Estimates, from a fitted model

# ML-estimated formation enthalpy [eV/at.]; ML-estimated Young's modulus [gigapascals]; ML-estimated bulk modulus [GPa]; ML-estimated thermal conductivity λ [W/(m K)]
SrCe₀.₉Y₀.₁O₂.₉₇₅, -3.5 145 112 3.13
Hg₃MnRbCs₂S₈, -0.76 27.8 23.5 0.422
sodium lutetium fluoride (NaLuF₄) [P6̄], -4.0 88 81 3.75
Ir₂O₁.₂S₁.₈, -0.55 180 162 15.9
CrZnSr₂O₆, -2.4 113 134 2.35
HO₃, -0.03 18.0 8.3 2.64
BaH₂S₂, -1.1 26.3 21.1 2.27
potassium hexafluorostannate (K₂SnF₆), -3.0 34.3 26.3 2.62
Pt₃Ga₂, -0.59 165 199 17.0
Al₂P [P4/nmm], -0.36 102 74 40.8
Ag₃SbO₄, -0.8 51 92 1.62
Ge₃Pt₂ [P6₃/mmc], -0.39 115 147 20.4
B₂CoO₄, -2.3 261 197 10.0
Cs0.97K0.03O1.87, -1.0 16.9 18.3 0.94
Zn₀.₉Sr₀.₁O, -1.9 105 128 6.5
CdH₂, 0.17 37.7 28.4 3.70
Mo0.05W0.95S2, -0.9 103 57 98
germanium monoxide (GeO), -1.4 74 39.6 6.4
Ag₃S [P6₃cm], -0.06 52 70 2.01
CaCe₂, -0.04 28.2 19.7 11.6
BaGa₂O₄, -2.6 97 82 3.67
FeLiN, -0.48 132 88 13.5
NaCsO, -1.3 31.7 29.3 1.18
BiTa₂PBr₆O₆, -1.8 39.4 27.2 1.12
NiCd₄, -0.03 80 68 38.5
GaOF, -2.6 181 128 12.8
selenium monoxide (SeO), -0.55 27.5 18.6 3.74
Ta1.98Na0.02H0.94, -0.11 208 206 30.8
NaTlS, -0.76 25.8 19.9 0.89
Rh₂Se₃, -0.46 141 119 3.99
V2Se3, -0.9 105 78 2.67
HfZn₂S₄, -1.3 73 60 1.81